Estimated by a model fitted to DFT

Within ML-estimated r²SCAN+rVV10, I-42m Cu2HgGeS4(001) on I-4 ZnAl2Se4(100) is found to have an ideal work of separation (W_sep) of 0.3 J/m². calcium sulfide (100) [Fm-3m] grown on potassium hydride (110) [Fm-3m] was studied in ML-estimated r²SCAN+rVV10, where its ideal work of separation (W_sep) equals 0.5 J/m². YCo5(10-10) [P6/mmm] grown on trinickel silicide (100) [Pm-3m] was studied in ML-estimated r²SCAN+rVV10, where its ideal work of separation (W_sep) equals 4.2 J/m². niobium digermanide (0001) [P6222] grown on calcium oxide (100) [Fm-3m] was studied in ML-estimated r²SCAN+rVV10 (remark: this method failed a lab check: work of separation), where its ideal work of separation (W_sep) equals 1 J/m². Within ML-estimated r²SCAN+rVV10, iridium(111) [Fm-3m] grown on indium nitride (0001)B [P63mc] (remark: this method failed a lab check: work of separation) is found to have an ideal work of separation (W_sep) of 3 J/m². zirconium(10-11) [P63/mmc] grown on TiRe(110) [Pm-3m] was studied in ML-estimated r²SCAN+rVV10, where its ideal work of separation (W_sep) equals 4.4 J/m². Within ML-estimated r²SCAN+rVV10, Pnma SrRuO3(010) on R-3m Sb(0001) is found to have an ideal work of separation (W_sep) of 1 J/m². dimolybdenum nitride (100) [I41/amd] grown on HoTl(110) [Pm-3m] was studied in ML-estimated r²SCAN+rVV10, where its ideal work of separation (W_sep) equals 2.7 J/m². copper(111) [Fm-3m] grown on TbNiSb(110) [F-43m] was studied in ML-estimated r²SCAN+rVV10 (remark: this method failed a lab check: work of separation), where its ideal work of separation (W_sep) equals 2.3 J/m². vanadium(100) [Im-3m] grown on Na4OI2(001) [I4/mmm] was studied in ML-estimated r²SCAN+rVV10 (remark: this method failed a lab check: work of separation), where its ideal work of separation (W_sep) equals 0.4 J/m². Within ML-estimated r²SCAN+rVV10, lanthanum oxyselenide (01-11) [P-3m1] grown on barium titanate (100) [P4mm] is found to have an ideal work of separation (W_sep) of 1.5 J/m². Within ML-estimated r²SCAN+rVV10, aluminum nitride (0001)A [P63mc] grown on iron diarsenide (001) [Pnnm] is found to have an ideal work of separation (W_sep) of 2.2 J/m².